Surrogate-model predictions for known or invented materials.

Calculations on the interface of β-Al0.5Ga1.5O3 with β-Al0.75In0.25GaO3, pseudomorphic on β-Al0.75Ga1.25O3(−201) with an ML model of a dielectric-dependent hybrid+SOC (remark: this method failed a lab check) yield a valence-band offset (first layer minus the second layer) of -0.14 eV.
With ML-r²SCAN+rVV10 with HSE06 band edges, we obtain for Ir (111) on top of HfSiO4 (100) an electron barrier height of 3.27 eV.
With ML-r2SCAN, we obtain for the (110) surface of Sc2RuAu (Fm-3m) an E_vac − EF of 3.91 eV.
Calculations on W2RhGa (P21/m) with ML-r2SCAN yield an enthalpy of formation of -0.12 eV per atom.
Calculations on the interface of β-Ga2O3 with β-Al1.5In0.5O3, pseudomorphic on β-Al0.5In0.25Ga1.25O3(001) with an ML model of a dielectric-dependent hybrid+SOC (remark: this method failed a lab check) yield a valence-band offset (first layer minus the second layer) of 0.29 eV.
Calculations on glassy Ba–Ti–La–O (34.4 at.% Ba, 8.1 at.% Ti, 2.7 at.% La and 54.8 at.% O) with ML-r²SCAN+rVV10 (remark: a learned potential made the glass) yield a modulus of elasticity in tension of 43.6 GPa.
With ML-r²SCAN with HSE06 band edges, we obtain for Nb on Ti's site in Cu2MgTiSe4 (I-42m) (in the growth that favours it most) (remark: further charges may be stable) a formation energy with the Fermi level at midgap of 0.92 eV.
Calculations on bilayer AcOCl with ML-r²SCAN+rVV10 (remark: this method failed a lab check) yield a work of separation of 0.395 J m⁻².
Calculations on the a-ZrO2–crystalline Tc3Mo interface with ML-r2SCAN (remark: a learned potential made the glass; this method failed a lab check) yield a WF_eff of 4.17 eV.
Calculations on Al3Sc (111) on top of SrHfO3 (001) with ML-r²SCAN+rVV10 (remark: this method failed a lab check) yield a work of separation of 1.37 J m⁻².
With ML-r2SCAN, we obtain for CuAuS4 (P21/m) an average LTC at 300 K excluding isotope scattering, from r2SCAN Boltzmann transport calculations of 6.5 W m⁻¹ K⁻¹.
Calculations on TiRuAl (Pm) with ML-PBEsol yield an enthalpy of formation of -0.66 eV per atom.